Estimated by a model fitted to DFT

According to ML-estimated r2SCAN meta-GGA, the Ag–vacancy pair moving on the N sublattice in NZr (No. 225) (rock-salt) has a migration barrier of 3.7 eV.
According to estimated HSE06 hybrid DFT, the complex formed by S at a substitutional site and F at a substitutional site in C (No. 227) has an association energy for F_C^{+1} + S_C^{+1} -> (F_C–S_C)^{+2} (positive means attraction) of 3 eV.
At the ML-HSE06 hybrid DFT level, interstitial Na diffusion in O3Y2 (No. 206) (bixbyite, q=+1) shows a migration barrier of 1.4 eV.
According to surrogate HSE06 hybrid DFT, the complex formed by a Li interstitial and Cl at the N position in hexagonal GaN has an association energy for E_F at midgap (positive means attraction) of -0.85 eV.
At the estimated HSE06 hybrid DFT level, the complex formed by a Cr interstitial and Sr at the Si position in α-quartz O2Si shows an association energy for Sr_Si^{-2} + Cr_i^{+1} -> (Sr_Si–Cr_i)^{-1} (positive means attraction) of 3.07 eV.
According to surrogate HSE06 hybrid DFT, the complex formed by a missing C atom and vanadium at the C position in 4H-CSi (remark: shallow levels aren't counted) has a trap level E_t − E_v (+2/+1) of 1.01 eV.
According to surrogate HSE06 hybrid DFT, Cd on Ga's site next to Mg on In's site in CuAu-I ordered InGaAs2 (P-4m2) (an ordered alloy) (remark: shallow levels aren't counted) has an acceptor ionization energy (0/-1) of 0.05 eV.
According to ML-HSE06 hybrid DFT, the complex formed by a N interstitial and S at the O position in monoclinic O2Zr (No. 14) has an association energy for S_O^{0} + N_i^{-1} -> (S_O–N_i)^{-1} (positive means attraction) of 0.28 eV.
At the ML-estimated HSE06 hybrid DFT level, the complex formed by Ni at the Al position and Be at the Al position in alpha-Al2O3 (No. 167) shows an association energy for Be_Al^{0} + Ni_Al^{0} -> (Be_Al–Ni_Al)^{0} (positive means attraction) of 0.81 eV.
According to ML-HSE06 hybrid DFT, the complex formed by Na at the In position and F at the O position in GaInO4Zn (No. 10) (ordered alloy phase) has an association energy for E_F at midgap (positive means attraction) of 1.19 eV.
At the estimated HSE06 hybrid DFT level, the complex formed by a Sn self-interstitial and Nb at the Sn position in cassiterite (O2Sn) shows an association energy for Nb_Sn^{+1} + Sn_i^{+2} + 2 e⁻ -> (Nb_Sn–Sn_i)^{+1} (positive means attraction) of 0.29 eV.
According to ML-HSE06 hybrid DFT, Cd on Ga's site next to S on O's site in β-Ga2O3 (C2/m) has an association energy for E_F at the CBM (positive means attraction) of 0.09 eV.
According to ML-estimated HSE06 hybrid DFT, the complex formed by Mo at the Sc position and Li at the Sc position in cubic O3Sc2 (No. 206) (remark: shallow levels aren't counted) has a trap level E_t − E_v (+1/0) of 2.33 eV.
At the estimated HSE06 hybrid DFT level, the complex formed by a missing In atom and Ga at the O position in bixbyite In2O3 (No. 206) shows an association energy for E_F at midgap (positive means attraction) of 5.84 eV.
According to ML-estimated r2SCAN meta-GGA, interstitial Ti diffusion in N2OSi2 (No. 36) (orthorhombic, q=+1) has a migration barrier of 0.73 eV.
According to estimated HSE06 hybrid DFT, the complex formed by Na at the B position and Be at the B position in BN (No. 216) (remark: shallow levels aren't counted) has an acceptor ionization energy (0/-1) of 0.99 eV.